# Estimates from a network trained on simulations

Task: estimate the ML-r2SCAN+rVV10 result for Ge in dilute solid solution in orthorhombic antimony (Sb) (Cmce).
Answer: dissolution energy from the elemental solute 0.28 eV

Q: What does ML-r2SCAN+rVV10 give for a dilute Sn solute in C (P63/mmc)?
A: The dissolution energy from the elemental solute is 7.28 eV.

Q: What does ML-r2SCAN give for Mo in dilute solid solution in cubic chromium (Cr) (Im-3m)?
A: The dissolution energy from the elemental solute is 0.59 eV.

Task: estimate the ML-r2SCAN result for Se in dilute solid solution in fcc platinum.
Answer: dissolution energy from the elemental solute 1.38 eV